Machine-learning estimates, not calculations

Within estimated r²SCAN+rVV10, Pm-3m LuPd(110) on P63/mmc CuS(0001) is found to have a work of separation W_sep of 2.74 J m-2.
tetragonal MoO2 (100) on a cubic BeS (110) substrate was studied in estimated r²SCAN+rVV10 (remark: this method failed a lab check: work of separation), where its work of separation W_sep equals 1.87 J m-2.
cubic ErAs (100) on a hexagonal Zr3Al3C5 (0001) substrate was studied in estimated r²SCAN+rVV10, where its work of separation W_sep equals 1.72 J m-2.
orthorhombic CaAg (010) on a tetragonal Hf2Si (101) substrate was studied in estimated r²SCAN+rVV10, where its work of separation W_sep equals 1.75 J m-2.
Within estimated r²SCAN+rVV10, P63/mmc Co(10-10) on Pnma TiSi(210) is found to have a work of separation W_sep of 3.73 J m-2.
cubic CuAu3 (111) on a hexagonal WC (10-10) substrate was studied in estimated r²SCAN+rVV10, where its work of separation W_sep equals 2.44 J m-2.
tetragonal In (110) on a tetragonal TiAl3 (112) substrate was studied in estimated r²SCAN+rVV10, where its work of separation W_sep equals 1.63 J m-2.
Pm-3m KMgH3(110) on F-43m GaAs(110) was studied in estimated r²SCAN+rVV10, where its work of separation W_sep equals 1.13 J m-2.
Within estimated r²SCAN+rVV10, orthorhombic V6Si5 (110) on a cubic FeNi3 (110) substrate is found to have a work of separation W_sep of 4.47 J m-2.
Within estimated r²SCAN+rVV10, cubic PrHg (111) on a tetragonal TiSb2 (112) substrate is found to have a work of separation W_sep of 2.4 J m-2.
C2/m Nb6C5(110) on P63/mmc MoTe2(0001) was studied in estimated r²SCAN+rVV10 (remark: this method failed a lab check: work of separation), where its work of separation W_sep equals 1.07 J m-2.
orthorhombic HfGe2 (001) on a tetragonal Hf3Te2 (001) substrate was studied in estimated r²SCAN+rVV10, where its work of separation W_sep equals 0.68 J m-2.
Within estimated r²SCAN+rVV10, Fm-3m Cu(110) on Pnma SrCO3(001) (remark: this method failed a lab check: work of separation) is found to have a work of separation W_sep of 0.64 J m-2.
Within estimated r²SCAN+rVV10, Fe(110) on Ta-ended Ta2AlC(0001) (211 MAX structure) (remark: this method has passed no lab check, and failed one on pairs that react) is found to have a work of separation W_sep of 5.1 J m-2.
cubic V3Si (100) on a rhombohedral YOF (0001) substrate was studied in estimated r²SCAN+rVV10 (remark: this method failed a lab check: work of separation), where its work of separation W_sep equals 0.78 J m-2.
tetragonal IrO2 (110) on a cubic ZrCoBi (110) substrate was studied in estimated r²SCAN+rVV10 (remark: this method failed a lab check: work of separation), where its work of separation W_sep equals 3.16 J m-2.